These calculated values have been blurred a little, so none is exact

approximate HSE06 hybrid DFT gives a pair made of a sulfur substitutional on nitrogen and an indium substitutional on gallium in wurtzite gallium mononitride a binding energy Eb (In_Ga[0] + S_N[+] ⇌ (In_Ga-S_N)[+], energy released on pairing) of -0.29 eV.